Q: What does ML-r2SCAN give for Ca4PtGa12 in Im-3m, cubic (remark: without LO-TO splitting)?
A: The top zone-centre optical mode is 218 1/cm.